Neural-network predictions for real and hypothetical materials.

Calculations on Gd₂Pb₂O₇ pyrochlore with ML-hybrid DFT (HSE06) yield a predicted band gap of 2.3 eV. With ML-hybrid DFT (HSE06), we obtain for NaCrVTe4 (Pm) a predicted band gap of 0.0 eV.